compound  space group  method  Debye temperature [K]
Zr2NiP2  P6_3/mmc, hexagonal  ML-r2SCAN  506